* monoclinic gallium iridium phosphide (GaIr3P2) (space group C2/m, #12): ML-DFT (r2SCAN) states at the Fermi level 0.224 per eV per atom
* monoclinic Cs5GaSn2 intermetallic (space group P2_1/m, #11): ML-r2SCAN shifted to the HSE06 gap refractive index at long wavelengths 3.08
* orthorhombic Ba3Ag3Cd2 intermetallic (space group Cmcm, #63): ML-DFT (r2SCAN) magnetic moment 0.001 μB/atom
* monoclinic Mg6Zn7FeGe9Pt2 (space group Pm, #6): ML-DFT (r2SCAN) interband ε2 (2 eV) 24.2